Output of a DFT surrogate for materials that may not exist (not simulated directly)

| compound | space group | system | theory | result |
|---|---|---|---|---|
| Al2S2Te2Zn | No. 1 | T/K = 300 | ML-r²SCAN+rVV10 | isochoric heat capacity 1.46 MJ/(m³ K) |
| K4Ti3SnSe3S9 | I-4m2 | - | ML-r²SCAN + spin-orbit coupling | conduction spin splitting coefficient α 0.0592 eV Å |